Machine-learning estimates for materials that may not exist.

[ML-HSE06 + spin-orbit coupling] GaAs0.3125Sb0.6875/AlP on In0.25Al0.75As(001) (remark: this method failed a lab check): electron barrier from the first layer into the second = -0.51 eV